Calculated results with some random noise added

Crystal & Symmetry & Case & Functional & Remark & Result \\
\hline
monoclinic HfO2 & - & nearest-neighbor pair of substitutional Sn on the Hf sublattice and Sn substituting for Hf & approximate HSE06 & - & binding energy (positive if they attract) (Sn_Hf(0) + Sn_Hf(+1) → Sn_Hf–Sn_Hf(+1)) -0.29 eV \\
HfZrO4 & Pc & Sr on the Hf sublattice and a vacancy left by a missing O atom on neighbouring sites, an ordered alloy & approximate HSE06 & - & neutral complex dissociation energy 7.21 eV \\
wurtzite ZnO & P63mc & interstitial H atom as a nearest neighbour of one Li atom in place of a host Zn atom & approximate HSE06 & a level of Li_Zn(0) may be missing; Li_Zn probably holds its hole too weakly here & binding energy (positive if they attract) (between neutral defects) 3.96 eV \\
monoclinic ZrO2 & - & Hf_Zr-Si_Zr pair & approximate HSE06 & - & neutral binding energy -0.2 eV \\
4H-SiC & P63mc & Ge_Si-H_i complex & approximate HSE06 & - & energy lowering upon pairing, Ge_Si(0) + H_i(-1) → Ge_Si–H_i(-1) 0 eV \\
α-Ge & - & C in place of one Ge atom beside substitutional Bi on the Ge sublattice & approximate HSE06 & - & binding energy (positive if they attract) (Fermi level at the valence band's top) 0.16 eV \\
β-Ga2O3 & - & C on O's site next to interstitial H & approximate HSE06 & - & neutral-state association energy 1.84 eV \\
BN & F-43m & C-on-N substitution immediately neighbouring Mg substituting for B & approximate HSE06 & - & reaction energy gain for C_N(+1) + Mg_B(0) → C_N–Mg_B(+1) 1.48 eV \\
diamond cubic Si & Fd-3m & Se_Si-H_i pair & approximate HSE06 & - & neutral-state association energy 1.49 eV \\
alpha-Al2O3 & R-3c & interstitial hydrogen beside a Ge_Al substitution & approximate HSE06 & - & binding energy with the Fermi level at the valence band's top -0.23 eV \\
sinoite (Si2N2O) & - & one Al atom in place of a host Si atom next to substitutional Al on the Si site & approximate HSE06 & - & binding energy (positive if they attract) (Al_Si(0) + Al_Si(+1) → Al_Si–Al_Si(+1)) 0.25 eV \\
wurtzite GaN & P63mc & nearest-neighbour configuration of substitutional Mn on the Ga site and one Li atom in an interstitial position & approximate HSE06 & - & equilibrium binding energy at the valence band's top -0.88 eV \\